Estimates, from a fitted model

# ML-estimated energy gap [eV]
ZnC0.95Zr0.05N2 | 4.00
Cu2ZnSn0.6Ge0.4S4 | 1.69
KTi2InO6 | 3.40
Nd₂CaMnO₆ | 2.14
Li₀.₁₉Ti₀.₈₁Se₂ | 0.23
Rb₉LaTe₆ | 2.62
Eu0.79Ba0.21O | 1.22
cubic Y₂HgTe₄ (No. 227) | 0.70
KNd₆CoGeSe₁₃ | 1.32
Na5F7 | 4.21
orthorhombic Sr₃Si₀.₉Sn₀.₁O (No. 62) | 0.79
Sr₂ZnP₂ | 1.68
Bi₂Ti₃Se₉ | 0.25
Sn₀.₉₈In₀.₀₂S | 1.09
cubic P₀.₇₉C₀.₂₁ (No. 206) | 1.46
ScAgS₂ | 2.07
Pd₀.₀₂Co₀.₉₈F₂ | 5.52
AgSb₀.₀₂Bi₀.₉₈Se₂ | 0.41
Gd₄NSe₃I₃ | 2.41
K₁.₈Rb₀.₂InP₂S₇ | 2.56
cubic Rb₂AgErBr₁.₇I₄.₃ (No. 225) | 3.27
VAs₃P₆O₂₅ | 2.93
RbY3SiAs6Se16 | 1.51
Fe₀.₀₇Hf₀.₉₃S₂ | 1.83
tetragonal AgSe (No. 140) | 0.79
GdCd3P3 | 0.95
BiPSe4 | 1.27
tetragonal CrSiAs₂O₉ (No. 130) | 3.35
Pr2CuTe2W2O14 | 2.67
orthorhombic Sm₂FeCoS₆ (No. 62) | 0.56
KAlZr₂S₆ | 2.38
Cs₄CdH₆ | 3.94